Within ML-HSE06, Ba9U3Ti2Zn3O26 (P-1) is found to have an ε_∞ of 4.35.

Within ML-r2SCAN, HfZn63 (Fm-3m, #225) is found to have a rigidity modulus of 44.9 GPa.

Within ML-r2SCAN, CaLa3MgZn6Cu3 (P4mm, #99) is found to have a formation enthalpy of -0.24 eV per atom.

Sr3Zr3Al5Ge3 (Cmcm, #63) was studied in ML-r2SCAN, where its plasma frequency equals 2.12 eV.

The (110) facet of Y6Ga2O (Fm-3m, #225) was studied in ML-r2SCAN, where its work function Φ equals 2.99 eV.

1L-TiS3 on a Pb (100) electrode was studied in ML-r2SCAN+rVV10 with HSE06 band edges (remark: this method failed a lab check), where its n-type Schottky barrier equals 0.20 eV.

amorphous Bi60Fe40 oxide was studied in ML-r2SCAN (remark: a learned potential made the glass), where its static k value equals 22.9.

Within ML-r2SCAN+rVV10 with HSE06 band edges, the interface between Tl (0001) and LaAlO3 (11−20) is found to have an n-type Schottky barrier of 1.27 eV.